These calculated values have been blurred a little, so none is exact.

Approximate HSE predicts the binding energy (positive if they attract) (between neutral defects) for Y on Al's site next to a vacancy of O in alpha-Al2O3 (R-3c) to be 1.30 eV.
The approximate r²SCAN number for the partition energy (inside In0.5Al0.5P less inside In0.5Ga0.5P) of the hydrogen interstitial at the interface between In₀.₅Al₀.₅P and the In₀.₅Ga₀.₅P(001) substrate (incorporated dose: 1.55x10^14 at/cm2) is 0.2 eV.
For the silicon-indium pair (SiAs–InGa) in gallium arsenide (remark: In_Ga–Si_As(0) may not be converged), the binding energy (positive if they attract) (between neutral defects) expected from approximate HSE is about 0.42 eV.
With the approximate r2SCAN+rVV10 with HSE06 band edges functional, the hole barrier from the lower sheet into the upper for monolayer GeI₂ stacked on monolayer HfS₃ (remark: this method failed a lab check: barrier for holes) works out to 0.1 eV.
What does approximate HSE06+SOC give for the segregation energy from the bulk of S substituting for Si in atomic plane 3 of the interface between amorphous Ti₀.₃₃(Si,Ge)0.67 and Si₀.₅Ge₀.₅ (site 2, coordinated by 1 Ge and 3 Si, sample 4)? -1.00 eV.
Approximate r2SCAN with HSE06 band edges hole barrier for a Sm/AlGaN₂(0001̄) Schottky contact (remark: this method failed its lab check; 4f levels left out): about 0.19 eV.
With approximate HSE, the migration barrier (in all three dimensions) for the nitrogen–vacancy pair moving on the carbon sublattice in 3C-silicon carbide (charge state +2, unpaired electrons: 1) is 4.34 eV.
